Calculated results with some random noise added

Q: What does approximate HSE06 give for the Al-on-Si substitution immediately neighbouring the Ti_Si substitutional defect in β-Si3N4?
A: The binding energy (positive if they attract) (Al_Si(-1) + Ti_Si(0) → Al_Si–Ti_Si(-1)) is 0.11 eV.

Task: estimate the approximate HSE06 result for Al on the Sc site next to a Zr_Sc substitution in bixbyite Sc2O3.
Answer: binding energy (positive if they attract) (Fermi level at the conduction band's bottom) 0.01 eV

Q: What does approximate HSE06 give for Hf replacing a Si atom paired with an extra, interstitial O atom in α-quartz SiO2?
A: The binding energy at E_F = the valence band's top is 1.71 eV.

Task: estimate the approximate HSE06 result for substitutional F on the O sublattice paired with a Ge atom occupying an Al site in corundum (Al2O3) (remark: some electrons of F_O–Ge_Al(-4) may be the host's own; some electrons of Ge_Al(-3) may be the host's own).
Answer: binding energy associated with F_O(-1) + Ge_Al(-3) → F_O–Ge_Al(-4) 2.42 eV

Q: What does approximate HSE06 give for a complex of a S_O substitution and Y in place of one Hf atom in monoclinic HfO2 (remark: a level of S_O–Y_Hf may be missing)?
A: The defect-pair binding energy for S_O(0) + Y_Hf(-1) → S_O–Y_Hf(-1) is 0.25 eV.

Q: What does approximate HSE06 give for the nearest-neighbour pair of the H interstitial and the Ta_Hf substitutional defect in HfZrO4 (Pc) (an ordered alloy)?
A: The binding energy at E_F = the host's own trapped hole's level is 0.21 eV.

Q: What does approximate HSE06 give for substitutional F on the O site immediately neighbouring a vacancy on the Sn sublattice in rutile SnO2 (remark: F_O–v_Sn(+2) can rearrange into a lower defect; the host may rearrange around F_O–v_Sn(+2); a lower state of F_O–v_Sn(+2) may be missing; F_O–v_Sn can rearrange into a lower defect; v_Sn(0) can rearrange into a lower defect; the host may rearrange around v_Sn(0); v_Sn can rearrange into a lower defect)?
A: The binding energy for E_F pinned at the valence band's top is 2.19 eV.

Q: What does approximate HSE06 give for a complex of a vacant oxygen site and a H_i interstitial in cubic Y2O3?
A: The charge-conserving binding energy for v_O(+2) + H_i(+1) → v_O–H_i(+3) is -0.6 eV.

Q: What does approximate HSE06 give for the Be_Al-V_As pair in zinc-blende AlAs (F-43m)?
A: The pair binding energy for a Fermi level at mid-gap is 1.16 eV.

Task: estimate the approximate HSE06 result for the Ge monovacancy with an extra O atom between lattice sites as its nearest neighbour in SiGe, ordered as zinc blende (the real alloy is random) (remark: v_Ge–O_i can rearrange into a lower defect; v_Ge(0) can rearrange into a lower defect).
Answer: binding energy (positive if they attract) (Fermi level at the valence band's top) 2.43 eV

Task: estimate the approximate HSE06 result for Al on the Ga site next to a Li interstitial in wurtzite GaN.
Answer: binding energy with pair and constituents neutral 0.18 eV

Task: estimate the approximate HSE06 result for Si on B's site next to a vacancy of B in cubic BN.
Answer: binding energy (positive if they attract) (Si_B(+1) + v_B(-2) → Si_B–v_B(-1)) 2.02 eV

Q: What does approximate HSE06 give for Ga on Al's site next to interstitial N in wurtzite AlN?
A: The binding energy (positive if they attract) (Ga_Al(0) + N_i(-1) → Ga_Al–N_i(-1)) is 0.01 eV.

Task: estimate the approximate HSE06 result for the As-on-Te substitution paired with a single Cd vacancy at nearest-neighbour distance in zinc-blende CdTe (remark: As_Te–v_Cd(+2) can rearrange into a lower defect; As_Te–v_Cd can rearrange into a lower defect; the host may rearrange around As_Te(+1)).
Answer: complex binding energy for total charge +2 1.91 eV

Q: What does approximate HSE06 give for substitutional C on the Si site and a single C interstitial on neighbouring sites in 4H-SiC?
A: The neutral-state association energy is 3.65 eV.

Task: estimate the approximate HSE06 result for a nearest-neighbor pair of a V_La vacancy and a germanium atom occupying a lanthanum site in hexagonal La2O3 (remark: the host may rearrange around Ge_La–v_La(+1); Ge_La–v_La can rearrange into a lower defect; the host may rearrange around v_La(0)).
Answer: defect-pair binding energy for Ge_La(+1) + v_La(0) → Ge_La–v_La(+1) 0.87 eV

Task: estimate the approximate HSE06 result for a complex of Hf on the Ga site and N replacing an O atom in monoclinic Ga2O3.
Answer: binding energy of the neutral pair 2.76 eV

Q: What does approximate HSE06 give for the Al_Zr-Mg_Zr pair in monoclinic ZrO2 (P21/c)?
A: The energy lowering upon pairing, Al_Zr(-1) + Mg_Zr(-2) → Al_Zr–Mg_Zr(-3) is 0.06 eV.

Task: estimate the approximate HSE06 result for As on Si's site next to As on Si's site in diamond cubic Si.
Answer: binding energy for all-neutral constituents -0.08 eV

Q: What does approximate HSE06 give for the O_As-Te_As complex in zinc-blende GaAs (F-43m) (remark: the host may rearrange around O_As–Te_As(0))?
A: The binding energy evaluated at mid-gap is 0.23 eV.

Q: What does approximate HSE06 give for a complex of Be on the In site and an O_P substitution in zinc-blende InP?
A: The binding energy with the Fermi level at mid-gap is 0.82 eV.

Task: estimate the approximate HSE06 result for a vacancy on the Si sublattice and one Ti atom in place of a host Hf atom on neighbouring sites in hafnon, HfSiO4 (remark: the host may rearrange around Ti_Hf–v_Si(-5); Ti_Hf–v_Si(-5) may not be converged; Ti_Hf–v_Si can rearrange into a lower defect; v_Si(-4) may not be converged; v_Si can rearrange into a lower defect).
Answer: fixed-charge binding energy for Ti_Hf(-1) + v_Si(-4) → Ti_Hf–v_Si(-5) -1.01 eV

Q: What does approximate HSE06 give for Al on Zn's site next to a vacancy of O in wurtzite ZnO?
A: The binding energy (positive if they attract) (between neutral defects) is -1.24 eV.

Task: estimate the approximate HSE06 result for one C atom in an interstitial position immediately neighbouring a single Al atom replacing C in diamond (remark: the host may rearrange around Al_C–C_i(-3)).
Answer: charge-conserving binding energy for Al_C(-1) + C_i(-2) → Al_C–C_i(-3) 2.13 eV

Q: What does approximate HSE06 give for the O vacancy with substitutional B on the Be site as its nearest neighbour in wurtzite BeO (P63mc) (remark: B_Be–v_O can rearrange into a lower defect)?
A: The binding energy with pair and constituents neutral is 1.47 eV.